Learned estimates of DFT results for known or invented materials (not simulated directly)

With ML-r2SCAN+rVV10 with HSE06 band edges, we obtain for a Cl dopant on a S site in AsS2 (P2_1) (Δμ at the growth limit of lowest defect ΔH_f) (remark: further charges may be stable) a formation energy ΔE_f with the Fermi level at the center of the bandgap of 1.0 eV. With ML-r2SCAN with HSE06 band edges, we obtain for a Br dopant on an O site in Ca4Nb2O9 (P2_1/c) (Δμ at the growth limit of lowest defect ΔH_f) (remark: further charges may be stable) a formation energy ΔE_f with the Fermi level at the center of the bandgap of 0.8 eV. With ML-r2SCAN with HSE06 band edges, we obtain for a Re dopant on an Al site in Al2O3 (Pna2_1) (Δμ at the growth limit of lowest defect ΔH_f) (remark: further charges may be stable) a formation energy ΔE_f with the Fermi level at the center of the bandgap of 2.6 eV. Calculations on Lu on the Si site in Lu2O7Si2 (C2/c) with an ML model of the study of a defect (r2SCAN, against HSE06's band edges, with one trapped carrier's self-interaction removed) (remark: further charges may be stable) yield a ΔH_f of the defect at E_F = E_VBM + E_g/2 in its most favorable growth limit of 2.0 eV. With ML-r2SCAN with HSE06 band edges, we obtain for a P dopant on a S site in AlCuS4Zn2 (I-42m) (Δμ at the growth limit of lowest defect ΔH_f) (remark: further charges may be stable) a formation energy ΔE_f with the Fermi level at the center of the bandgap of 0.8 eV. With ML-r2SCAN with HSE06 band edges, we obtain for a Ho dopant on a Zn site in O4SnZn2 (Imma) (Δμ at the growth limit of lowest defect ΔH_f) (remark: further charges may be stable) a formation energy ΔE_f with the Fermi level at the center of the bandgap of 0.0 eV. With ML-r2SCAN+rVV10 with HSE06 band edges, we obtain for a P dopant on a S site in BaS2 (C2/c) (Δμ at the growth limit of lowest defect ΔH_f) (remark: further charges may be stable) a formation energy ΔE_f with the Fermi level at the center of the bandgap of 3.2 eV. Calculations on a Te dopant on a Sb site in CoSbTi (F-43m) (Δμ at the growth limit of lowest defect ΔH_f) with ML-r2SCAN with HSE06 band edges (remark: further charges may be stable) yield a formation energy ΔE_f with the Fermi level at the center of the bandgap of -0.2 eV. Calculations on F on O's site in LaNb7O12 (P21/c) (in the growth that favours it most) with ML-r2SCAN with HSE06 band edges (remark: further charges may be stable) yield a formation energy ΔE_f with the Fermi level at the center of the bandgap of 0.1 eV. Calculations on N on Se's site in ZrSe2 (Fd-3m) (in the growth that favours it most) with ML-r2SCAN with HSE06 band edges (remark: further charges may be stable) yield a formation energy ΔE_f with the Fermi level at the center of the bandgap of 1.3 eV. Calculations on a F dopant on an O site in Mg2O6TeZn (R3) (Δμ at the growth limit of lowest defect ΔH_f) with ML-r2SCAN with HSE06 band edges (remark: further charges may be stable) yield a formation energy ΔE_f with the Fermi level at the center of the bandgap of 0.3 eV. Calculations on an Ag interstitial defect in PtSi64 (P-43m) with an ML model of the study of a defect (r2SCAN, against HSE06's band edges) (remark: further charges may be stable) yield a ΔH_f of the defect at E_F = E_VBM + E_g/2 in its most favorable growth limit of 2.2 eV.